formula  space group  case  theory  remark  result
Co dissolved in Ti at 400 K  -  -  ML-DFT (r2SCAN)  -  segregation free energy at grain boundaries (ΔF_seg) -0.66 eV
GeO2  C2  (001) surface, from the bulk band edges  ML-hybrid DFT (HSE06)  -  ionization potential (IP) 10.94 eV
amorphous Si59Ca41 oxynitride with 38% N  -  -  ML-r2SCAN with HSE06's shift  a learned potential made the glass; this method failed a lab check  estimated Tauc optical gap 5.09 eV
Ba2Zn2O2TeSe  P3m1  -  ML-r2SCAN+rVV10  -  effective mass (holes) 0.67 m₀
ZrIr2Si2  P4/nmm  -  ML-DFT (r2SCAN)  -  intraband plasma frequency 4.00 eV
CrTa2N3  Cmcm  (116) surface  ML-DFT (r2SCAN)  -  WF 3.93 eV
SrTiO3/AgNbO3 on BaTi0.5Ge0.5O3(001)  -  -  an ML model of a dielectric-dependent hybrid+SOC  this method failed a lab check  VBO (SrTiO3 relative to AgNbO3) -0.55 eV
ScGa/Si (001) contact, with Y segregated at the interface  -  -  ML-r2SCAN with HSE06 band edges  this method failed a lab check  Schottky barrier height for electrons 0.17 eV
LiF (100)/Cu3TaS4 (110)  -  -  ML-r2SCAN+rVV10 with HSE06 band edges  -  VBO (LiF relative to Cu3TaS4) -4.76 eV
a-Se59Ge41  -  -  ML-r2SCAN+D3  a learned potential made the glass  ΔE_f -0.17 eV per atom
Ag6NpF12  P-1  (001) surface, from the bulk band edges  ML-hybrid DFT (HSE06)  -  ionization potential (IP) 7.32 eV
a-La0.71Si0.21Al0.08O0.96N0.43  -  -  an ML model of a learned potential  -  ρ_mass 5.47 g/cm^3
a-ZrO2 with a crystalline CrNi overlayer, interfacial oxygen 4.5 nm⁻²  -  -  ML-DFT (r2SCAN)  a learned potential made the glass; this method failed a lab check  effective metal work function 4.54 eV
Sc3Cu4Ge4 (121)  Immm  -  ML-RPBE  -  energy of hydrogen adsorption with the revised Perdew–Burke–Ernzerhof (RPBE) functional -0.23 eV
La2Ta16In2NiTe3  I4_1md  -  ML-hybrid DFT (HSE06)  -  estimated band gap 0.00 eV
a-Si0.47Mg0.42Ti0.11O0.87N0.47  -  -  an ML model of a learned potential  -  ρ_mass 2.90 g/cm^3